## (11$\bar{2}$) monoclinic ordered HgBr$_{2.5}$Cl$_{0.5}$ surface (C2/c)
ML-r²SCAN results
surface energy σ: 0.08 J m⁻²

## (10$\bar{1}$) monoclinic AlGd$_{15}$H$_{48}$ surface (Cm)
ML-r2SCAN+rVV10 results
surface energy σ: 0.93 J m⁻²

## LiAsO3 (P-1), (101) surface
ML-r²SCAN results
surface energy σ: 0.37 J m⁻²

## (312) tetragonal Hf$_{3}$P surface (I$\bar{4}$)
ML-r²SCAN results
surface energy σ: 2.13 J m⁻²

## (111) orthorhombic CrN$_{3}$Sr$_{2}$ surface (Cmcm)
ML-r²SCAN results
surface energy σ: 0.83 J m⁻²

## (1$\bar{2}$0) triclinic H$_{24}$K$_{2}$N$_{2}$O$_{14}$Ti$_{20}$ surface (P$\bar{1}$)
ML-r2SCAN+rVV10 results
surface energy σ: 0.89 J m⁻²

## (001) monoclinic Ca$_{8}$MgSr$_{2}$ surface (C2/m)
ML-r²SCAN results
surface energy σ: 0.45 J m⁻²

## La3AlC2O (Cmcm), (201) surface
ML-r²SCAN results
surface energy σ: 0.86 J m⁻²

## Ti2Nb3Hf (P-1), (-121) surface
ML-r²SCAN results
surface energy σ: 2.08 J m⁻²

## La2GaAl2 (P1), (10-1) surface
ML-r²SCAN results
surface energy σ: 0.96 J m⁻²

## (010) triclinic N$_{14}$Sc$_{9}$Ti$_{4}$ surface (P$\bar{1}$)
ML-r²SCAN results
surface energy σ: 1.30 J m⁻²

## (103) tetragonal N$_{4}$Nb$_{4}$P$_{3}$Sc$_{3}$Ti$_{2}$ surface (I4/mmm)
ML-r²SCAN results
surface energy σ: 1.75 J m⁻²

## (11$\bar{2}$0) trigonal Co$_{4}$Fe$_{2}$K$_{2}$Na$_{4}$O$_{18}$Ti$_{3}$ surface (P3)
ML-r²SCAN results
surface energy σ: 1.21 J m⁻²

## (211) orthorhombic Al$_{2}$Hf$_{4}$PtSi surface (Amm2)
ML-r²SCAN results
surface energy σ: 2.00 J m⁻²

## (11$\bar{2}$) monoclinic CuK$_{2}$O$_{4}$Ta surface (Cc)
ML-r²SCAN results
surface energy σ: 0.41 J m⁻²

## (001) tetragonal AlRe$_{2}$ surface (I4/mmm)
ML-r²SCAN results
surface energy σ: 2.95 J m⁻²

## Ba2MoO5 (C2/m), (20-3) surface
ML-r²SCAN results
surface energy σ: 0.37 J m⁻²

## WRe3ON7H4 (Pm), (111) surface
ML-r²SCAN results
surface energy σ: 1.81 J m⁻²

## (0001) trigonal Ge$_{2}$Se$_{3}$ surface (P$\bar{3}$m1)
ML-r2SCAN+rVV10 results
surface energy σ: 0.17 J m⁻²

## (112) tetragonal GaRh$_{2}$V$_{5}$ surface (P$\bar{4}$m2)
ML-r²SCAN results
surface energy σ: 2.70 J m⁻²

## (331) cubic BiGaPt surface (F$\bar{4}$3m)
ML-r²SCAN results
surface energy σ: 0.54 J m⁻²

## (011) orthorhombic Ag$_{5}$CaIn$_{2}$ surface (Immm)
ML-r²SCAN results
surface energy σ: 0.75 J m⁻²

## BaZnSnSe4 (I-4), (102) surface
ML-r²SCAN results
surface energy σ: 0.37 J m⁻²

## (10$\bar{1}$2) hexagonal AcCdIn surface (P6$_{3}$mc)
ML-r²SCAN results
surface energy σ: 0.86 J m⁻²